Machine-learning estimates for real and hypothetical materials:

crystal	space group	case	method	remark	result
amorphous Zr$_{0.85}$B$_{0.09}$Si$_{0.06}$	-	-	ML-r2SCAN	a learned potential made the glass	formation energy -0.1 eV/atom
MgI$_{2}$(0001)/K$_{2}$Se(110) interface	-	-	ML-r2SCAN+rVV10	this method failed a lab check	work of separation 0.2 J/m²
Ca$_{2}$NiCu	Amm2, #38	(001) face	ML-RPBE	-	adsorption energy of CO by RPBE -1.3 eV
YMg$_{2}$Te$_{4}$Pt$_{4}$Au	Cm, #8	(20$\bar{1}$) face	ML-r2SCAN+rVV10	-	surface energy 0.8 J/m²
Ba$_{2}$SnTe$_{2}$Se$_{2}$	P2$_{1}$/m, #11	(10$\bar{1}$) face, from the bulk band edges	ML-r2SCAN+rVV10	-	ionization energy 4.2 eV
Sc$_{3}$AlSi$_{2}$	Cmcm, #63	-	ML-r2SCAN	-	bulk modulus 95 GPa
laurionite-type Ba(OH)I	-	carbon at the oxygen position	ML-HSE06	further charges may be stable	transition level above valence band (+1/0) 2.9 eV
MnFe$_{4}$Ni$_{15}$	P4/mmm, #123	neutral iron vacancy, iron chemical potential at its upper limit	ML-r2SCAN	-	formation energy 2.2 eV
amorphous Hf$_{0.62}$Al$_{0.22}$Ca$_{0.16}$O$_{x}$	-	-	ML-r2SCAN+rVV10	a learned potential made the glass	Young's modulus 133 GPa
Zr$_{6}$Ti$_{3}$SnN$_{2}$O$_{24}$	P6$_{3}$/mmc, #194	-	ML-r2SCAN	-	shear modulus 59 GPa
LiBr(110)/InF$_{3}$(10$\bar{1}$4) interface	-	-	ML-r2SCAN+rVV10	this method failed a lab check	work of separation 1.0 J/m²
C$_{4}$H$_{6}$MnO$_{6}$	P2$_{1}$/c, #14	-	ML-HSE06	-	electronic permittivity 2.4
amorphous Si0.7Ga0.3O1.85 on InGaP2	-	-	ML-r2SCAN with hybrid band edges	a learned potential made the glass; this method failed a lab check	electron barrier 2.4 eV
Ca$_{3}$Eu$_{2}$Cu$_{2}$O$_{8}$	P1, #1	-	ML-r2SCAN	-	electron effective mass 11 electron masses
amorphous Al56P44 oxynitride with 41% N	-	-	ML-r2SCAN+rVV10	a learned potential made the glass	formation energy -2.1 eV/atom
amorphous Ba$_{0.67}$La$_{0.16}$Ta$_{0.1}$Si$_{0.07}$O$_{x}$	-	-	ML-r2SCAN	a learned potential made the glass	static dielectric constant 18